## Rh(111)/1L GaTe junction
ML-r²SCAN+rVV10 with HSE06 band edges results
remark: this method failed a lab check
electron injection barrier: 0.87 eV

## NMgPd [Pnma]
ML-r2SCAN meta-GGA results
intraband plasma frequency: 3.93 eV

## amorphous Co0.67P0.33
ML-r2SCAN meta-GGA results
remark: a learned potential made the glass
formation energy per atom: -0.25 eV atom⁻¹

## monoclinic C14H12F2N2Pb [C2/c, No. 15]
ML-r²SCAN+rVV10 results
conduction-band effective mass: 3.8 m_e

## 3C-aluminum nitride, magnesium-on-aluminum substitution
ML-DD-RSH-CAM results
remark: further charges may be stable
(−1/0) CTL above the VBM: 1.62 eV

## triclinic Co1 Ge9 Sn1 Zr5 [P1, No. 1]
ML-DFT (PBEsol) results
K0: 122 GPa

## triclinic Ir1 Ru2 V1 [P1, No. 1]
ML-r2SCAN meta-GGA results
remark: without LO-TO splitting
highest phonon wavenumber at q = 0 (without LO–TO splitting): 262 1/cm

## SnVF4 [P21/c]
ML-HSE06 hybrid DFT results
electronic contribution to the dielectric constant: 3.05

## Zr5Al3C(10-10)/HfH2(101) junction
ML-r²SCAN+rVV10 results
remark: this method failed a lab check
work of separation per unit area: 2.54 J m⁻²

## Sn4GeS10 [R-3m]
ML-r²SCAN and r²SCAN+rVV10 results
static relative permittivity: 13.9

## tetragonal Sb1 Sc8(0 0 1) surface [I4/mmm, No. 139]
ML-r2SCAN meta-GGA results
surface energy γ: 1.09 J m⁻²

## rhombohedral ordered CaTe0.25Se0.75 [R3m, No. 160]
ML-HSE06 hybrid DFT results
predicted bandgap: 3.23 eV